Machine-learning estimates, not calculations

Compound	Functional	Remark	Result
P63/mmc Co(10-11) on Pnma BaCl2(001)	ML-estimated r²SCAN+rVV10	this method failed a lab check: work of separation	work of interfacial separation 0.7 J/m2
film of α-Ta (111) on fluorite ThO2 (111)	ML-estimated r²SCAN+rVV10	this method failed a lab check: work of separation	work of interfacial separation 1.9 J/m2
film of cubic Cu3Au (100) on fcc Rh (110)	ML-estimated r²SCAN+rVV10	-	work of interfacial separation 4.3 J/m2
Ce (001)/OsB2 (110)	ML-estimated r²SCAN+rVV10	this method has passed no lab check, and failed one on pairs that react	work of separation (WoS) 3.9 J/m2
film of tetragonal SrGa4 (101) on α-MoB (001)	ML-estimated r²SCAN+rVV10	-	work of interfacial separation 2.7 J/m2
Fdd2 Sr3As4(110) on Pm-3m BaSnO3(100)	ML-estimated r²SCAN+rVV10	-	work of interfacial separation 1.5 J/m2
Fm-3m Cu(111) on Fd-3m LuRh2(111)	ML-estimated r²SCAN+rVV10	-	work of interfacial separation 3.6 J/m2
film of orthorhombic ScGe2 (021) on orthorhombic LaScO3 (100)	ML-estimated r²SCAN+rVV10	this method failed a lab check: work of separation	work of interfacial separation 1.1 J/m2
P63/mmc Cr2AlC(0001) on R-3c LaCuO3(11-20)	ML-estimated r²SCAN+rVV10	-	work of interfacial separation 4.8 J/m2
Ca(001) on Ta-ended Ta2AlC(0001) (211 MAX structure)	ML-estimated r²SCAN+rVV10	this method has passed no lab check, and failed one on pairs that react	work of separation (WoS) 2.2 J/m2
film of monoclinic Ir4Si5 (100) on cubic NbN (100)	ML-estimated r²SCAN+rVV10	-	work of interfacial separation 2.2 J/m2
film of L12 VRh3 (100) on trigonal CaCd2P2 (0001)	ML-estimated r²SCAN+rVV10	this method failed a lab check: work of separation	work of interfacial separation 2.2 J/m2